Surrogate-model predictions

With ML-HSE06, we obtain for Ca replacing Sn neighboring Hf replacing Sn (CaSn–HfSn) in rutile tin(IV) oxide (P42/mnm, no. 136) a binding energy (positive if they attract) (Ca_Sn(-2) + Hf_Sn(0) → Ca_Sn–Hf_Sn(-2)) of 0.23 eV.

Calculations on Ga replacing B neighboring Re replacing B (GaB–ReB) in boron nitride (F-43m, no. 216) with estimated HSE06 yield a binding energy (positive if they attract) (Ga_B(-1) + Re_B(-1) → Ga_B–Re_B(-2)) of 0.79 eV.